| Crystal | Space group | Method | Static dielectric constant |
|---|---|---|---|
| Li2B2Se5 | C2/c | ML-r²SCAN | 10 |
| Cs4Re2O9 | C2/c | ML-r²SCAN0 | 7 |
| NaCu3Ge3Mo3O14 | Cm | ML-r²SCAN+U and HSE06 | 15 |
| SrCu(AsO4)F | P212121 | ML-r²SCAN and HSE06 | 10 |
| Nb5Ga3Hg2O19 | Fd-3m | ML-r²SCANh | 66 |
| ordered P2Se0.75S2.25 | P-1 | ML-r²SCAN and r²SCAN+rVV10 | 6.4 |
| InZr2TaO8 | P-1 | ML-r²SCAN and HSE06 | 26 |
| K2CaTe2 | Cmc21 | ML-r²SCAN+rVV10 | 7 |
| AcTm3Ta4O16 | Pnnm | ML-r²SCAN | 26 |
| Na2CrF6 | P21/c | ML-r²SCAN+U and HSE06 | 5.6 |
| BeMgP4O12 | Cccm | ML-r²SCAN+U and HSE06 | 4.8 |
| PtGeSe4 | P2/m | ML-r²SCAN+U and HSE06 | 17 |
| In3PSe4S3 | P63mc | ML-r²SCAN | 12 |
| InGaCrF6 | C2 | ML-r²SCAN+U and HSE06 | 11 |
| Ba2MgSbAs | Cmc21 | ML-r²SCAN and r²SCAN+rVV10 | 15 |
| CaZnH4 | Cmcm | ML-r²SCAN+U and HSE06 | 11 |
| Sr3FeScO6 | R-3c | ML-r²SCAN+U and HSE06 | 16 |
| La2(CN2)3 | C2/m | ML-r²SCAN | 12 |
| MgAl2GeP4 | P-1 | ML-r²SCAN and r²SCAN+rVV10 | 10 |
| Li6YNpTi6O20 | Fdd2 | ML-r²SCAN and HSE06 | 38 |
| BaDyFe4O7 | P1 | ML-r²SCAN+U and HSE06 | 19 |
| Sm(SeO3)N | Pnma | ML-r²SCAN | 9 |
| Cs2PbUS4 | R3m | ML-r²SCAN | 18 |
| Li3Ta3OTe2F12 | Cmmm | ML-r²SCANh | 7 |